Crystal	Symmetry	Case	Functional	E_form [eV]
FePO4	Pna21	neutral P vacancy, P-rich	ML-r²SCAN+U	12.0